# Approximate values from a learned model

## non-crystalline GaTeSe (atomic ratio Ga:Te:Se = 3:70:27)
ML-r2SCAN+rVV10 results
remark: a learned potential made the glass
density: 5.42 g/cm³

## SrScGa in Cmc21
ML-DFT-r2SCAN results
estimated band gap: 0.00 eV

## monolayer PtTe2 on Ru(10-10)
ML-r2SCAN+rVV10 results
unrelaxed work of separation: 2.34 J/m²

## Cu4Ba10P4S2I2O3 in P-1
ML-DFT-HSE06 results
static permittivity: 17.1

## YAg3Ga intermetallic in Pmmn
ML-DFT-r2SCAN results
bulk modulus: 87 GPa

## AlCdSbS in Pca21
ML-DFT-r2SCAN results
remark: without LO-TO splitting
top optical phonon: 396 cm⁻¹

## AuCu3 on diamond(111)
ML-r2SCAN with HSE06 band edges results
remark: this method failed a lab check
electron barrier: 4.20 eV

## KTaO3/PbGe0.25Ti0.75O3, coherently strained to (001)-oriented LSAT
an ML model of a dielectric-dependent hybrid + SOC results
remark: this method failed a lab check
hole barrier from the first layer into the second: -1.41 eV